ZrS(TeS3) (P21/c) was studied in ML-r²SCAN+U (remark: without LO-TO splitting), where its maximum zone-center phonon frequency (no LO-TO splitting) equals 404 cm^-1.